Estimated by a model fitted to DFT

| crystal | functional | remark | work of separation [J/m²] |
|---|---|---|---|
| VIr$_3$(110) on top of KF(100) | estimated r2SCAN+rVV10 | this method failed a lab check: work of separation | 0.8 |